Estimates from a network trained on simulations

Calculations on Li6MnV2O6 in P-3m1 with ML-r2SCAN+U and HSE06 yield a maximum polar-mode LO frequency ωLO of 711 cm-1.